Task: estimate the ML-DFT (r2SCAN) result for Ni9GaGe2 (P4/mmm).
Answer: spin polarisation of the current 8 %

Task: estimate the ML-DFT (r2SCAN) result for PtAuSn4 (P4/mmm) (remark: probably metallic, and in good metals electrons carry most of the heat).
Answer: κ_min 0.366 W/m-K

Task: estimate the ML-r²SCAN with HSE06 band edges result for a missing Zn atom (v_Zn) in Zn7BeTeSe7 (P1) (remark: further charges may be stable).
Answer: (-/0) thermodynamic transition level below the conduction band edge 2.13 eV

Q: What does ML-DFT (r2SCAN) give for Cs2Gd2Nb6Sb3O21F11 (P2_1)?
A: The crystal density is 5.03 g/cc.

Q: What does ML-r²SCAN+rVV10 give for Pm-3m VTc(100) on C2/m TaAs2(10-1)?
A: The minimum interfacial distance is 2.38 angstrom.

Task: estimate the ML-DFT (r2SCAN) result for CaYAu2Ga4 (Amm2).
Answer: ε2^inter(2 eV) 26.0

Q: What does ML-r²SCAN+rVV10 with HSE06 band edges give for a film of InTaO4(010) on Lu2O3(110)?
A: The Ec(InTaO4) - Ec(Lu2O3) is -0.83 eV.

Q: What does ML-r²SCAN shifted to the HSE06 gap+SOC give for Ba2AlAsTe5 (Cmc2_1)?
A: The Δn at 589 nm is 0.95.

Task: estimate the ML-DFT (r2SCAN) result for Ga2Si3Ni12Sn5Pt8 (Cm).
Answer: width of the energy range where the principal components of Re ε differ in sign 0.000 eV

Q: What does ML-DFT (r2SCAN) give for wurtz-kesterite Ag2ZnSiS4?
A: The dimensionless Fröhlich coupling strength for electrons is 0.58.

Q: What does ML-DFT (r2SCAN) give for Be2GaSi2N5 (Cc)?
A: The energy separation to the next conduction band is 0.35 eV.

Q: What does ML-r²SCAN+rVV10 give for antimony tetroxide (C2/m)?
A: The vib. free energy (100 K) is 66.2 meV atom⁻¹.